At the ML-HSE06 hybrid DFT level, Cs2LiSc(BI4)6 (Fm-3, cubic) shows an electronic permittivity of 3.78.
At the ML-r2SCAN meta-GGA level, GaAl2Sb3 (P3m1, trigonal) shows an electronic permittivity by r2SCAN of 11.7.
According to ML-r2SCAN and r2SCAN+rVV10, ordered Mg0.2Cd0.8Te (P3m1, trigonal) has an electronic permittivity of 6.73.
At the ML-HSE06 hybrid DFT level, LiSbWO6 (R3, rhombohedral) shows an electronic permittivity of 4.41.
At the ML-r2SCAN meta-GGA level, K8Pr6Se3S12 (R3m, rhombohedral) shows an electronic permittivity by r2SCAN of 4.71.
According to ML-HSE06 hybrid DFT, SrLu2I7Cl (F222, orthorhombic) has an electronic permittivity of 3.53.
At the ML-r2SCAN meta-GGA level, C14H14CdCl2N2O4 (P-1, triclinic) shows an electronic permittivity by r2SCAN of 2.98.
According to ML-HSE06 hybrid DFT, BiAuSCl2 (Cmcm, orthorhombic) has an electronic permittivity of 6.37.
At the ML-PBEsol+U level, MnHfF6·5H2O (C2, monoclinic) shows an electronic permittivity of 2.31.
At the ML-HSE06 hybrid DFT level, LaPO4 (Pnma, orthorhombic) shows an electronic permittivity of 3.15.
At the ML-r2SCAN meta-GGA level, Li2TbInSe4 (I-42m) shows an electronic permittivity by r2SCAN of 6.09.
According to ML-r2SCANh, Ba4Ca2W2Se3O9 (R32, rhombohedral) has an electronic permittivity of 4.32.
According to ML-r2SCAN meta-GGA, Ba2PSbS5 (Pnma, orthorhombic) has an electronic permittivity by r2SCAN of 5.60.
According to ML-r2SCAN meta-GGA, Co2SiPN4 (C2) has an electronic permittivity by r2SCAN of 8.7.
According to ML-r2SCAN meta-GGA, Ag2BeSiS4 (P-1, triclinic) has an electronic permittivity by r2SCAN of 5.80.
According to ML-r2SCAN meta-GGA, Ag2BeGeTe4 (I-4, tetragonal) has an electronic permittivity by r2SCAN of 11.1.
At the ML-HSE06 hybrid DFT level, Sr2HgMoO6 (P21/c) shows an electronic permittivity of 4.87.
At the ML-r2SCAN+U level, Na4Be3V3O12Cl (P-43n, cubic) shows an electronic permittivity of 2.75.
According to ML-r2SCAN meta-GGA, CuAlTeS (Cc, monoclinic) has an electronic permittivity of 7.43.
At the ML-r2SCANh level, Sr3WO6 (Fm-3m) shows an electronic permittivity of 3.64.
At the ML-r2SCAN meta-GGA level, Ag2HgGeS4 (P61) shows an electronic permittivity by r2SCAN of 7.45.
According to ML-HSE06 hybrid DFT, La3Ga5O12 (Ia-3d, cubic) has an electronic permittivity of 3.78.
At the ML-HSE06 hybrid DFT level, AgBaBO3 (C2/m, monoclinic) shows an electronic permittivity of 3.36.
According to ML-r2SCAN+rVV10 and HSE06, BaSrMnS3 (Pnma, orthorhombic) has an electronic permittivity of 4.86.
According to ML-r2SCAN meta-GGA, CaTb2YTlS6 (Cm) has an electronic permittivity of 5.83.
According to ML-r2SCAN meta-GGA, Mo2O5F2 (Fmm2, orthorhombic) has an electronic permittivity of 3.88.
At the ML-r2SCAN and r2SCAN+rVV10 level, BaLa4NiSe8 (I-42d, tetragonal) shows an electronic permittivity of 8.2.
At the ML-r2SCANh level, MnI2Cl (C2) shows an electronic permittivity of 6.36.
According to ML-HSE06 hybrid DFT, SrMgCoF6 (C2/c, monoclinic) has an electronic permittivity of 2.04.
At the ML-HSE06 hybrid DFT level, YbCo4O8 (C2/m, monoclinic) shows an electronic permittivity of 5.57.
At the ML-r2SCAN meta-GGA level, SrZrPbO5 (P-1, triclinic) shows an electronic permittivity of 4.44.
At the ML-HSE06, on the structure from r2SCAN+rVV10 level, BaF2 (Fm-3m) shows an electronic permittivity in HSE06 of 2.21.